Surrogate-model predictions

According to ML-predicted HSE06, Vac_In–C_O in bixbyite In2O3 [No. 206] has a pairing energy (> 0 is attractive) for neutral defects of 6.47 eV.